Surrogate-model predictions

crystal; symmetry; system; method; remark; result
rhombohedral YOF; R-3m, rhombohedral; migration of the argon interstitial, charge state 0; surrogate DFT (r2SCAN); -; migration barrier 1.35 eV
InP; F-43m; Ti migration by the interstitial mechanism, zinc-blende, charge 0; ML-predicted DFT (r2SCAN); -; migration barrier 1.14 eV
monoclinic HfO2; P21/c; Te on O's site next to interstitial H; ML-predicted hybrid DFT (HSE06); shallow levels aren't counted; transition level above valence band (+1/-1) 4.03 eV
2H-MoS2; -; complex formed by chlorine substituting for sulfur and nickel substituting for molybdenum; ML-estimated hybrid DFT (HSE06); shallow levels aren't counted; transition level above valence band (0/-1) 0.6 eV
SnO2; P42/mnm; Re migration by the interstitial mechanism, rutile, charge +1; estimated DFT (r2SCAN); -; migration barrier 1.85 eV
GaP; -; migration of the sulfur interstitial, charge state 0; ML-estimated DFT (r2SCAN); -; migration barrier 0.99 eV
β-Ga2O3; C2/m, monoclinic; complex formed by aluminum substituting for gallium and iron substituting for gallium; estimated hybrid DFT (HSE06); -; binding energy (positive if they attract) (Al_Ga(0) + Fe_Ga(+1) → Al_Ga–Fe_Ga(+1)) 0.03 eV
alpha-quartz GeO2; P3121, trigonal; complex formed by a vacancy on the germanium sublattice and a manganese interstitial; ML-predicted hybrid DFT (HSE06); shallow levels aren't counted; transition level above valence band (0/-1) 3.61 eV
beta-Si3N4; P63/m, hexagonal; complex formed by zirconium substituting for silicon and an iron interstitial; estimated hybrid DFT (HSE06); shallow levels aren't counted; transition level below conduction band (+1/0) 2.87 eV
3C-SiC; F-43m, cubic; migration of the Sc_Si–V_Si pair, charge state +1; estimated DFT (r2SCAN); -; migration barrier 5.48 eV
monoclinic ZrO2; -; complex formed by hafnium substituting for zirconium and a nitrogen interstitial; ML-estimated hybrid DFT (HSE06); shallow levels aren't counted; transition level above valence band (+3/+2) 1.07 eV
sapphire (Al2O3); -; complex formed by beryllium substituting for aluminum and iron substituting for aluminum; surrogate hybrid DFT (HSE06); -; binding energy (positive if they attract) (Fermi level at mid-gap) 0.21 eV